A fitted model's guesses for real and hypothetical materials:

crystal; symmetry; method; density [g/cm³]
orthorhombic BaCuGeTe3; Imm2; ML-r2SCAN+rVV10; 6.00
trigonal Hg2Mg2N; P-3m1; ML-r2SCAN+rVV10; 9.00
monoclinic Lu2O5Si; C2/c; ML-r2SCAN+rVV10; 7.40
tetragonal Pd6PtSr; P4/mmm; ML-r²SCAN; 11.2